ML-r²SCAN+U predicts that monoclinic Mg4Ta2O9 (Cc) has an average electron effective mass of 2.52 m0.
ML-r²SCAN+rVV10 gives rhombohedral Cs2BaSn3Bi2 (R-3m) an average electron effective mass of 0.34 m0.
ML-DFT (r2SCAN) predicts that SrMg8Hg3S12 (P1) has an average electron effective mass of 0.31 m0.
ML-r²SCAN+rVV10 gives trigonal KYMgCl6 (P-31c) an average electron effective mass of 5.6 m0.
ML-r²SCAN+rVV10 gives tetragonal CsCu2Ag6H6I11 (I-42m) an average electron effective mass of 0.31 m0.
ML-r²SCAN+rVV10 gives monoclinic C11H13BrO2Se (Cc) an average electron effective mass of 5.2 m0.
ML-DFT (r2SCAN) predicts that monoclinic ThFe4P12 (Pc) has an average electron effective mass of 2.22 m0.
ML-r²SCAN+rVV10 predicts that trigonal Tl2Bi2SnO6 (P-3) has an average electron effective mass of 0.54 m0.